Neural-network predictions for possibly hypothetical materials (not simulated directly)

Compound & Symmetry & Case & Method & Remark & Result \\
\hline
Fm-3m KF(100) on P-3m1 La2O2S(0001) & - & - & ML-r2SCAN+rVV10 with HSE06 band edges & - & barrier height for holes going from KF to La$_2$O$_2$S -3.70 eV \\
cubic KSrF$_3$ & Pm$\bar{3}$m, No. 221 & - & ML-HSE06 & - & high-frequency relative permittivity 1.86 \\
rhombohedral Be$_4$ZnTe$_5$ & R3m, No. 160 & - & ML-r2SCAN and r2SCAN+rVV10 & - & ε$_s$ 8.5 \\
monoclinic Co(C$_5$H$_3$ON$_4$)(N$_3$)·H$_2$O & P2$_1$/c, No. 14 & - & ML-r2SCAN+rVV10 & - & bulk modulus B 24.9 GPa \\
rhombohedral Cs$_2$Sn$_2$O$_3$ & R$\bar{3}$m, No. 166 & - & ML-evGW0 & - & predicted bandgap 2.61 eV \\
monoclinic TeIrRhSeS$_2$ & P2$_1$/c, No. 14 & neutral Te vacancy defect, Te-rich conditions & ML-r2SCAN+rVV10 & - & defect formation energy 2.57 eV \\
trigonal Ba$_2$CaTe$_3$ & P$\bar{3}$m1, No. 164 & substitutional Ti on the Ba site, under the most favorable growth conditions for the defect & ML-r2SCAN+rVV10 with HSE06 band edges & further charges may be stable & energy of defect formation with the Fermi level at the gap centre 1.12 eV \\
PtIn$_2$(111)/LaScO$_3$(001) Schottky contact & - & - & ML-r2SCAN+rVV10 with HSE06 band edges & this method failed a lab check & barrier height Φ$_{Bn}$ 2.60 eV \\
trigonal Ti$_2$Nb$_3$Ga$_2$Fe$_2$Ge$_6$C$_2$ (01$\bar{1}$2) & P3m1, No. 156 & - & ML-r2SCAN & - & surface energy per unit area 1.55 J/m2 \\
a-Ga$_{0.5}$Ba$_{0.5}$O$_{1.5}$Tb$_{0.17}$/GaN & - & - & ML-r2SCAN with hybrid band edges & a learned potential made the glass; this method failed a lab check; 4f levels left out & barrier height for electrons going from GaN to Ga$_{0.5}$Ba$_{0.5}$O$_{1.5}$Tb$_{0.17}$ 1.25 eV \\
AuZn(100)/hexagonal CuAlO$_2$(10$\bar{1}$0) Schottky contact & - & - & ML-r2SCAN+rVV10 with HSE06 band edges & this method failed a lab check & barrier height Φ$_{Bn}$ 1.28 eV \\
triclinic SrAgF$_6$ & P$\bar{1}$, No. 2 & - & ML-r2SCAN and HSE06 & - & ε$_s$ 10.7 \\
tetragonal BaW$_4$N$_5$ & P4/mmm, No. 123 & - & ML-r2SCAN & - & average linear thermal expansion coefficient at 300 K 5.9 ppm/K \\
LuPb on an a-ZrO$_2$ substrate, interfacial oxygen 4.5 nm⁻² & - & - & ML-r2SCAN & a learned potential made the glass & rigid work of separation 4.19 J/m2 \\
orthorhombic CaZr$_2$Ge$_3$C$_2$ & Pmmm, No. 47 & - & ML-r2SCAN+rVV10 & - & bulk modulus B 116 GPa \\
ZrMg2Zn9 & R-3m & - & ML-r2SCAN & - & unscreened plasma frequency 4.12 eV \\
monoclinic Mn$_3$Ga$_4$TcBi$_4$O$_{20}$ & Cm, No. 8 & - & ML-r2SCAN+U & - & formation energy from the elements -1.77 eV per atom \\
monoclinic Ba$_2$Fe$_2$Co$_5$Sn$_2$O$_{16}$ & Cc, No. 9 & - & ML-r2SCAN+U & - & average electron effective mass 12.3 mₑ \\
orthorhombic S$_2$O$_2$ & Aea2, No. 41 & - & an ML model of an optimally tuned hybrid with spin-orbit coupling & - & predicted bandgap 4.58 eV \\
film of cubic CdS(110) on V$_2$B$_3$(010) & - & - & ML-r2SCAN+rVV10 & this method failed a lab check & W$_{sep}$ 2.44 J/m2 \\
CdS$_{1-x}$Se$_x$ (x = 0.125)/In$_{0.1875}$Al$_{0.75}$Ga$_{0.0625}$As$_{0.6875}$Sb$_{0.3125}$ heterojunction, pseudomorphic on GaAs(001) & - & - & ML-HSE06 with spin–orbit coupling & this method failed a lab check & barrier height for holes going from CdS$_{0.875}$Se$_{0.125}$ to In$_{0.1875}$Al$_{0.75}$Ga$_{0.0625}$As$_{0.6875}$Sb$_{0.3125}$ -1.51 eV \\
hexagonal YPdAl & P$\bar{6}$2m, No. 189 & - & ML-r2SCAN & - & electrical resistivity at 300 K 37.5 μΩ cm \\
orthorhombic Sr$_3$SnO$_5$ & Imma, No. 74 & temperature: 300 & ML-r2SCAN & - & κ$_L$ (avg., isotopically pure, 300 K, r2SCAN-BTE) 2.76 W/(m·K) \\
triclinic Sc(NH$_3$)Br$_3$ & P$\bar{1}$, No. 2 & - & ML-r2SCAN and r2SCAN+rVV10 & - & high-frequency relative permittivity 3.31 \\
amorphous Hf-Mg-Sc-O (cation ratio Hf:Mg:Sc = 80:11:9) & - & - & ML-r2SCAN+rVV10 & a learned potential made the glass & density (d) 8.62 g/cm3 \\
orthorhombic TiNbP (210) & Pnma, No. 62 & - & ML-RPBE & - & ΔE$_{ads}$(OH) at the RPBE level -1.63 eV \\
MgNi4P3 & P4/mmm & P migration by the vacancy mechanism, path: the easiest & ML-r2SCAN+rVV10 on a learned potential's paths & - & migration barrier 0.88 eV \\
ferroelectric orthorhombic HfO$_2$(210)/BP(110) & - & - & ML-r2SCAN+rVV10 with HSE06 band edges & - & barrier height for holes going from HfO$_2$ to BP -3.45 eV \\
orthorhombic ZrHF$_3$ & Cmcm, No. 63 & H interstitial & ML-r2SCAN+rVV10 with HSE06 band edges & further charges may be stable & (0/1+) donor level above the valence band 4.58 eV \\
orthorhombic Hf$_3$RhN & Cmcm, No. 63 & Rh and Hf on each other's sites, charge: 0 & ML-r2SCAN & - & total energy change on exchanging the positions of two nearby atoms 4.08 eV \\
amorphous H-N-Ge-Se (26 at.% N, 22 at.% Ge and 22 at.% Se, balance H, 2.910 g/cc) & - & - & ML-r2SCAN+rVV10 & a learned potential made the glass & ΔE$_f$ -0.13 eV per atom \\
CoSi$_2$(111)–single-layer GeSe interface & - & - & ML-r2SCAN+rVV10 & - & unrelaxed W$_{sep}$ 1.22 J/m2 \\